Approximate values from a learned model for known or invented materials (not calculations)

At the ML-r²SCAN level, a neutral Zr vacancy in Cu2TiZr3 in C2/m (Zr-rich) shows an E_form of 2.46 eV.
According to ML-r²SCAN+rVV10, cubic La(111) with a WSi2(001) overlayer (remark: this method failed a lab check) has an ideal work of separation of 3.52 J m⁻².
According to ML-r²SCAN, UCl3·7H2O in P-1 has a static dielectric constant κ of 7.0.
At the ML-r²SCAN+rVV10 with HSE06 band edges level, a TaSi2(10-11)/MgTe(10-10) Schottky contact (remark: this method failed a lab check) shows a φBn of 1.68 eV.